Estimated by a model fitted to DFT

Compound & Method & Remark & Work of separation [J/m²] \\
\hline
SiSe$_2$(010) (Ibam) on top of AgAlSe$_2$(101) (I$\bar{4}$2d) & ML-estimated r²SCAN+rVV10 & - & 0.3 \\
RuTe$_2$(110) (Pa$\bar{3}$) on top of SrO(100) (Fm$\bar{3}$m) & ML-estimated r²SCAN+rVV10 & - & 0.5 \\
Nb(110) (Im$\bar{3}$m) on top of NiS(02$\bar{2}$1) (R3m) & ML-estimated r²SCAN+rVV10 & - & 4.1 \\
ZrPtGe(001) (Pnma) on top of Sr$_2$NI(11$\bar{2}$0) (R$\bar{3}$m) & ML-estimated r²SCAN+rVV10 & this method failed a lab check: work of separation & 1.2 \\